Rough figures, taken from calculations and perturbed at random.

For a defect pair of a N-on-O substitution and a B-on-Si substitution (NO–BSi) in alpha-quartz silicon dioxide (P3221), the binding energy (positive if they attract) (between neutral defects) at the approximate HSE06 hybrid DFT level of theory is about 1.5 eV.
For a system consisting of a defect pair of an Al vacancy and an Y-on-Al substitution (VAl–YAl) in corundum (aluminium oxide) (remark: Y_Al–v_Al can rearrange into a lower defect; v_Al can rearrange into a lower defect), the approximate HSE06 hybrid DFT binding energy (positive if they attract) (between neutral defects) is 1.0 eV.
Approximate HSE06 hybrid DFT | B on Ga's site next to a vacancy of N in wurtzite GaN (P63mc) | binding energy (positive if they attract) (between neutral defects) | about 0.86 eV
When Al on Zn's site next to Na on Zn's site in wurtzite ZnO (P63mc) (remark: a level of Na_Zn may be missing) is treated with approximate HSE06 hybrid DFT, the binding energy (positive if they attract) (between neutral defects) is about 2.93 eV.
Note on a defect pair of interstitial H and interstitial H (H_i–H_i) in ZrSiO4 (zirconium orthosilicate) (I41/amd): binding energy (positive if they attract) (between neutral defects) with approximate HSE06 hybrid DFT is about 3.4 eV.
Approximate HSE06 hybrid DFT predicts the binding energy (positive if they attract) (between neutral defects) for a defect pair of a P-on-Se substitution and a Mo-on-W substitution (PSe–MoW) in 2H-tungsten(IV) selenide to be about -0.31 eV.
Method: approximate HSE06 hybrid DFT; property: binding energy (positive if they attract) (between neutral defects); structure: N on O's site next to N on O's site in alpha-quartz SiO2 (P3221) (remark: the host may rearrange around N_O–N_O(0); N_O–N_O(0) may not be converged); value: 0.9 eV.
With the approximate HSE06 hybrid DFT functional, the binding energy (positive if they attract) (between neutral defects) for a defect pair of a Si vacancy and a B-on-Ge substitution (VSi–BGe) in zinc-blende SiGe (long-range-ordered alloy) works out to -0.1 eV.
Here the binding energy (positive if they attract) (between neutral defects) for a defect pair of an O vacancy and a Cu-on-Zn substitution (VO–CuZn) in ZnO (zinc(II) oxide) is given by approximate HSE06 hybrid DFT as -0.02 eV.
The predicted binding energy (positive if they attract) (between neutral defects) for a defect pair of a Ti-on-Hf substitution and an Al-on-Hf substitution (TiHf–AlHf) in monoclinic hafnium dioxide, using approximate HSE06 hybrid DFT, is 0.61 eV.
The approximate HSE06 hybrid DFT binding energy (positive if they attract) (between neutral defects) for interstitial C next to interstitial C in 4H-SiC (P63mc) is 5.57 eV.
With exchange and correlation described by approximate HSE06 hybrid DFT, the binding energy (positive if they attract) (between neutral defects) for B on C's site next to O on C's site in C (Fd-3m) is about 4.82 eV.
Based on approximate HSE06 hybrid DFT, the binding energy (positive if they attract) (between neutral defects) for Bi on Si's site next to Ge on Si's site in diamond cubic Si (Fd-3m) is estimated at about -0.11 eV.
